Rough figures, taken from calculations and perturbed at random

approximate HSE06 gives the Si_Hf-Ti_Hf pair in polar orthorhombic HfO2 (remark: Si_Hf–Ti_Hf(-4) may not be converged) a binding energy at E_F = the conduction band's bottom of -0.39 eV.

approximate HSE06 gives F at an interstitial site paired with the C_Si substitutional defect at nearest-neighbour distance in 4H-SiC in P63mc (remark: C_Si–F_i can rearrange into a lower defect) a binding energy (attraction positive) for C_Si(0) + F_i(-1) → C_Si–F_i(-1) of -0.64 eV.